Estimated by a model fitted to DFT

Q: What does surrogate r2SCAN+rVV10 give for In(101) on a CdF₂(111) (fluorite type) substrate (remark: this method failed a lab check: a work of adhesion's change between two substrates)?
A: The work of separation W_sep is 0.6 J/m2.

Task: estimate the surrogate r2SCAN+rVV10 result for Pd(111) on a LiF(110) (rock salt type) substrate (remark: this method failed a lab check: a work of adhesion's change between two substrates).
Answer: work of separation W_sep 0.7 J/m2

Q: What does surrogate r2SCAN+rVV10 give for cubic LaSb(100) on a hexagonal Nb₃Se₄(101̄0) substrate?
A: The work of separation W_sep is 1.1 J/m2.

Task: estimate the surrogate r2SCAN+rVV10 result for bcc Na(111) on a hexagonal ZrNi₃(101̄0) substrate.
Answer: work of separation W_sep 1.5 J/m2

Q: What does surrogate r2SCAN+rVV10 give for tetragonal CuGaS₂(101) on a hexagonal BaAgP(101̄0) substrate?
A: The work of separation W_sep is 0.7 J/m2.

Q: What does surrogate r2SCAN+rVV10 give for tetragonal CdZnTe₂(100) [zincblende (110)] on a cubic Rb₂S(110) substrate?
A: The work of separation W_sep is 0.5 J/m2.

Task: estimate the surrogate r2SCAN+rVV10 result for D022 NbGa₃(101) on a tetragonal NbPd₃(112) substrate.
Answer: work of separation W_sep 3.6 J/m2

Q: What does surrogate r2SCAN+rVV10 give for Fm-3m NiSi2(110) on P-4m2 InGaSb2(100) [zincblende (110)] (remark: this method failed a lab check: work of separation)?
A: The work of separation W_sep is 1 J/m2.

Task: estimate the surrogate r2SCAN+rVV10 result for Cmcm Nb2B3(010) on P63mc AlN(11-20) (remark: this method failed a lab check: work of separation).
Answer: work of separation W_sep 2.4 J/m2

Q: What does surrogate r2SCAN+rVV10 give for orthorhombic Pd₇Se₄(110) on a rhombohedral MoS₂(0001) substrate (remark: this method failed a lab check: work of separation)?
A: The work of separation W_sep is 0.7 J/m2.

Task: estimate the surrogate r2SCAN+rVV10 result for tetragonal MoSi₂(110) on a tetragonal WSi₂(001) substrate.
Answer: work of separation W_sep 3.2 J/m2

Q: What does surrogate r2SCAN+rVV10 give for Sc(0001) on a NbSi₂(0001) (C40 type) substrate (remark: this method has passed no lab check, and failed one on pairs that react)?
A: The work of separation W_sep is 3.8 J/m2.

Q: What does surrogate r2SCAN+rVV10 give for orthorhombic IrSi(010) on a monoclinic Co₂Al₉(101) substrate?
A: The work of separation W_sep is 3.7 J/m2.

Q: What does surrogate r2SCAN+rVV10 give for P4/mmm NbIr(100) on I4/m Zr5Te4(100)?
A: The work of separation W_sep is 2.5 J/m2.

Task: estimate the surrogate r2SCAN+rVV10 result for zinc-blende ZnTe(110) on a tetragonal FeGa₃(001) substrate.
Answer: work of separation W_sep 1 J/m2

Q: What does surrogate r2SCAN+rVV10 give for Fm-3m PbTe(100) on Fm-3m KH(100)?
A: The work of separation W_sep is 0.3 J/m2.